Approximate values from a learned model for materials that may not exist (not simulated directly)

When a film of P-3m1 MgCl2(0001) on P63/mmc Zr(10-10) is calculated with ML-r2SCAN+rVV10 (remark: this method failed a lab check), the work of separation per unit area is 0.52 J/m2.
When the interface of SrZrO3 with SrZrxTi1−xO3 (x = 0.75), pseudomorphic on CaHfO3(001) is calculated with an ML model of a dielectric-dependent hybrid + spin-orbit coupling (remark: this method failed a lab check), the band offset CBM(SrZr0.75Ti0.25O3) − CBM(SrZrO3) is -0.92 eV.
When Er3SiO10S2F (Pnna) is calculated with ML-r²SCAN, the E_f is -2.96 eV/atom.
When Al2InLa3(0001) (P-3m1) is calculated with ML-r²SCAN, the surface energy γ is 0.99 J/m2.
When amorphous (GeO2)0.757(Bi2O3)0.081(HfO2)0.162 is calculated with ML-r²SCAN (remark: a learned potential made the glass), the zero-frequency dielectric constant is 9.7.
We ran ML-r2SCAN+rVV10 on C2Na8AgAsF6O2 (Pnma) and found that its hole effective mass is 4.2 m₀.
When HfSrZnO4 (P63) is calculated with ML-r2SCAN+U, the bulk modulus B0 is 94 GPa.
We ran ML-r²SCAN on Ta5Zr4BCN3(0001) (P3m1) and found that its surface energy γ is 2.67 J/m2.
When MgBeSeS (R3m) is calculated with ML-r2SCANh, the E_f is -1.30 eV/atom.
We ran ML-r²SCAN on amorphous (La2O3)0.391(ZrO2)0.256(TiO2)0.241(Al2O3)0.113 (remark: a learned potential made the glass) and found that its zero-frequency dielectric constant is 22.4.
We ran ML-r2SCAN+rVV10 on amorphous As7Se85Ti8 (remark: a learned potential made the glass) and found that its Young modulus is 14.1 GPa.
We ran ML-r²SCAN on AuPtDy (I4mm) and found that its modulus of elasticity in shear is 36.6 GPa.
We ran ML-r²SCAN on the (111) surface of LiMoN3 (P-1) and found that its ionization energy is 4.66 eV.
When R-3m PtCoO2(0001) on Pnma WO3(100) is calculated with ML-r2SCAN+rVV10 (remark: this method failed a lab check), the work of separation per unit area is 1.90 J/m2.
We ran ML-r²SCAN on LiTlC2O6 (R-3) and found that its electron band mass is 1.02 m₀.
We ran ML-HSE on amorphous Sb25Te10Se65 (remark: a learned potential made the glass) and found that its estimated band gap excluding tail states is 1.39 eV.
When amorphous Fe54W13P29Ga4 is calculated with ML-r²SCAN (remark: a learned potential made the glass), the mass per unit volume is 8.75 g/cm^3.
When BaO (F-43m) is calculated with ML-PBE0, the optical permittivity ε_opt is 3.18.
When a Cr self-interstitial (Cr_i) in zincochromite (Cr2ZnO4) is calculated with ML-r2SCAN with HSE06 band edges (remark: further charges may be stable), the charge-state transition level (1+/0) referenced to the VBM is 3.22 eV.
We ran ML-HSE06 + spin-orbit coupling on the interface of In0.4375Al0.3125Ga0.25P with GaAs, pseudomorphic on InP(001) (remark: this method failed a lab check) and found that its band offset VBM(In0.4375Al0.3125Ga0.25P) − VBM(GaAs) is -0.58 eV.
When PrAsO4 (I41/amd) (for T = 300 K) is calculated with ML-r²SCAN, the isotopically pure lattice thermal conductivity is 10.8 W m-1 K-1.
We ran ML-r²SCAN on PtPdNi2Sc3Lu2 (P-3m1) and found that its modulus of elasticity in shear is 32.8 GPa.
We ran ML-r2SCAN with HSE06 band edges on a Se vacancy (V_Se) in Al4CaSe7 (Pmn21) (remark: further charges may be stable) and found that its charge-state transition level (0/1-) referenced to the VBM is 2.96 eV.
We ran ML-RPBE on the (103) surface of Fe3AgGa4 (P4/mmm) and found that its OH adsorption energy (RPBE) is -0.09 eV.